Properties predicted by machine learning for materials that may not exist.

Within ML-r²SCAN+U, a neutral oxygen vacancy in O₄₈PbW₁₂Zn₁₁ [C2] (μ_O at the O-rich limit) is found to have an E_f of 4.13 eV.

Co₁₆Mg₂Mn₅Sn₂Ti₁₀Zr₅ [C2/m] was studied in ML-r²SCAN, where its rigidity modulus equals 81 GPa.

The (112̄0) surface plane of S₉Sb₈ [R3̄m] was studied in ML-RPBE, where its RPBE adsorption energy of H equals 0.31 eV.

Mo3S4 on Ge(111) was studied in ML-r²SCAN with HSE06 band edges (remark: this method failed a lab check), where its electron injection barrier equals 0.49 eV.

C₂OZr₄ [Cmcm] was studied in ML-PBEsol, where its E_form equals -1.37 eV atom⁻¹.

Within ML-r²SCAN, B₂Be₃CaGe₄Sc [Immm] is found to have a bare plasma frequency ωpl of 3.90 eV.

bilayer MoZnTeO₆ was studied in ML-r²SCAN+rVV10 (remark: this method failed a lab check), where its separation work equals 0.539 J/m².

Cu₂NaNbO₄ [C2/c] was studied in ML-r²SCAN, where its bulk modulus equals 81 GPa.

Ba3V2GeO12 [I4/m] was studied in ML-r²SCAN, where its valence-band hole effective mass equals 6.7 mₑ.

Within ML-HSE06, a fluorine dopant on an oxygen site in BiO₆Sc₃ [Ia3̄] (remark: further charges may be stable) is found to have a (+1/0) thermodynamic transition level above the valence band edge of 2.83 eV.

A carbon dopant on a phosphorus site in NaP [P2₁2₁2₁] was studied in ML-r²SCAN with HSE06 band edges (remark: further charges may be stable), where its (+1/0) thermodynamic transition level above the valence band edge equals 0.38 eV.

Within ML-r²SCAN on a learned potential's paths, vacancy-mediated oxygen self-diffusion in IrO₁₆Ru₇ [Immm] (path: the easiest) is found to have a migration energy of 1.88 eV.

A praseodymium dopant on a strontium site in Ag₂GeSSrTe₃ [Cm] was studied in ML-r²SCAN+rVV10 with HSE06 band edges (remark: further charges may be stable; 4f levels left out), where its (+1/0) thermodynamic transition level above the valence band edge equals 0.74 eV.

Within ML-r²SCAN, Sc2TaN2 [P3m1] is found to have an estimated band-gap energy of 0.00 eV.

Within ML-HSE06, Ba₂Bi₃InPd₄ [P4̄m2] is found to have an estimated band-gap energy of 0.00 eV.

a Pm3̄m LiTl(110)/P4₂/mnm SnO₂(110) stack, fit 3 was studied in ML-r²SCAN+rVV10 with HSE06 band edges (remark: this method failed a lab check), where its electron injection barrier equals -0.43 eV.

Within ML-r²SCAN, a-W₃₅Ta₁₈Mo₇B₄₀ (at.%) (remark: a learned potential made the glass) is found to have a mass density (ρ) of 14.53 g cm⁻³.

CoMnS4 [I-4m2] was studied in ML-HSE06+D3, where its E_form equals -0.50 eV atom⁻¹.

An oxygen dopant on an arsenic site in As₂₇Ga₂₆Tl [F4̄3m] was studied in ML-HSE06 (remark: further charges may be stable), where its (0/-1) thermodynamic transition level above the valence band edge equals 0.86 eV.

Within ML-r²SCAN, AlMn₃ [P2/m] (remark: without LO-TO splitting) is found to have a highest phonon wavenumber at q = 0 (without LO–TO splitting) of 314 1/cm.

Within ML-r²SCAN+rVV10, GeTe₃Zn [Cc] is found to have an electron effective mass m* of 0.40 mₑ.

Within ML-HSE06, LiS₂Sm [I4₁/amd] is found to have a high-frequency dielectric constant of 5.43.

The (0001) surface plane of ordered Mg₀.₂Zn₀.₈S [P3m1] was studied in ML-RPBE, where its ΔE_CO* (RPBE) equals -0.27 eV.

Ba8AsSb4 [C2/m] was studied in ML-r²SCAN+rVV10, where its rigidity modulus equals 8.1 GPa.